Neural-network predictions for known or invented materials

ML-r²SCAN+rVV10 run on melt-quenched amorphous Zn0.62Si0.16In0.15Ga0.07O1.27 (remark: a learned potential made the glass) finished: ΔEf = -1.92 eV/atom
ML-r²SCAN+rVV10 run on melt-quenched amorphous Al0.47Mg0.47Si0.06O1.29 (remark: a learned potential made the glass) finished: ΔEf = -3.08 eV/atom
ML-r²SCAN+rVV10 run on melt-quenched amorphous C0.88N0.07B0.05 (ρ = 3.233 g/cm³) (remark: a learned potential made the glass) finished: ΔEf = 0.51 eV/atom
ML-r²SCAN+rVV10 run on amorphous Si78Ba16B6 oxynitride with 50% N (remark: a learned potential made the glass) finished: ΔEf = -2.01 eV/atom
ML-r²SCAN+rVV10 run on amorphous Ga26Sn12Se62 (remark: a learned potential made the glass) finished: ΔEf = -0.48 eV/atom
ML-r²SCAN+rVV10 run on melt-quenched amorphous silicon boron lanthanum oxynitride (Si0.76B0.12La0.12O1.511N0.246) (remark: a learned potential made the glass) finished: ΔEf = -2.71 eV/atom
ML-r²SCAN+rVV10 run on melt-quenched amorphous Al0.41La0.33Hf0.26O1.63 (remark: a learned potential made the glass) finished: ΔEf = -3.57 eV/atom
ML-r²SCAN+rVV10 run on melt-quenched amorphous titanium silicon aluminum oxynitride (Ti0.54Si0.32Al0.14O1.31N0.414) (remark: a learned potential made the glass) finished: ΔEf = -2.69 eV/atom
ML-r²SCAN+rVV10 run on melt-quenched amorphous Sc0.5La0.38Hf0.12O1.56 (remark: a learned potential made the glass) finished: ΔEf = -3.77 eV/atom
ML-r²SCAN+rVV10 run on melt-quenched amorphous Se0.33Te0.32Si0.23Sb0.12 (remark: a learned potential made the glass) finished: ΔEf = -0.17 eV/atom
ML-r²SCAN+rVV10 run on melt-quenched amorphous silicon yttrium magnesium boron oxynitride (Si0.51Y0.25Mg0.17B0.07O0.103N1.044) (remark: a learned potential made the glass) finished: ΔEf = -1.48 eV/atom
ML-r²SCAN+rVV10 run on melt-quenched amorphous Zr0.45Sn0.28Zn0.18Bi0.09O1.78 (remark: a learned potential made the glass) finished: ΔEf = -2.65 eV/atom